Surrogate-model predictions

The Y-on-Si substitution and P substituting for C side by side in 4H-SiC was studied in estimated HSE06, where its binding energy with pair and constituents neutral equals 2.85 eV.

Within surrogate HSE06, the Cu_Ca-W_Ca complex in fluorite CaF2 is found to have a complex binding energy with E_F at mid-gap of 1.17 eV.

Within estimated HSE06, C on Ga's site next to Na on Ga's site in alpha-GaN (remark: shallow levels aren't counted) is found to have a thermodynamic +2/+1 level above the valence band of 0.02 eV.

Within estimated HSE06, the W_Al-H_i pair in wurtzite AlN (remark: shallow levels aren't counted) is found to have a location of ε(0/-1) above the valence band edge of 4.56 eV.

Within surrogate HSE06, substitutional Si on the O site and the Be monovacancy side by side in wurtzite BeO (P63mc) (remark: shallow levels aren't counted) is found to have a E_C − ε(-1/-2) of 4.45 eV.

A complex of Ge in place of one Si atom and a Zr_Si substitution in β-Si3N4 was studied in estimated HSE06 (remark: shallow levels aren't counted), where its ε(0/-2) − E_V equals 4.39 eV.

Ge substituting for C immediately neighbouring substitutional Bi on the C site in diamond was studied in estimated HSE06, where its reaction energy gain for Bi_C(+1) + Ge_C(0) + h⁺ → Bi_C–Ge_C(+2) equals -1.9 eV.

Within estimated r2SCAN, Co interstitial [0] in bixbyite Sc2O3 is found to have a migration barrier of 0.96 eV.

Within ML-HSE06, Cl on O's site next to interstitial Cl in cubic Y2O3 (Ia-3) (remark: shallow levels aren't counted) is found to have a -1/-2 thermodynamic level (from VBM) of 5.55 eV.

Mn_int with charge 0 in Al2O3 (R-3c) (corundum) was studied in estimated r2SCAN, where its migration barrier equals 2.42 eV.

Within surrogate HSE06, the first-neighbour pair formed by the V_Ge defect and Ca occupying one Ge site in quartz-type GeO2 is found to have a complex binding energy, Ca_Ge(-2) + v_Ge(-2) → Ca_Ge–v_Ge(-4) of -0.58 eV.

W_i in the +2 charge state in Ga2O3 (β-phase) was studied in estimated HSE06, where its rate-limiting migration barrier equals 1.33 eV.

The Cr_i-O_i pair in monoclinic ZrO2 was studied in ML-predicted HSE06, where its charge-conserving binding energy for Cr_i(+3) + O_i(0) → Cr_i–O_i(+3) equals 0.22 eV.

Within ML-HSE06, Se on O's site next to a vacancy of La in hexagonal La2O3 is found to have a stabilization energy of the pair in Se_O(0) + v_La(-3) → Se_O–v_La(-3) of 1.02 eV.

The Li-on-Si substitution immediately neighbouring Ga occupying one Si site in α-quartz SiO2 was studied in surrogate HSE06, where its energy gain upon Ga_Si(-1) + Li_Si(0) → Ga_Si–Li_Si(-1) equals 1.31 eV.

Within ML-predicted HSE06, P on O's site next to interstitial O in cubic In2O3 is found to have an energy released by the reaction P_O(+5) + O_i(0) → P_O–O_i(+5) of 2.02 eV.